Predictions of a model fitted to DFT for materials that may not exist.

Compound, Space group, Method, Distance to the next valence band of its spin [eV]
monoclinic Cs4Mo3Sc4O17, "C2/m, No. 12", ML-r2SCAN meta-GGA, 0.016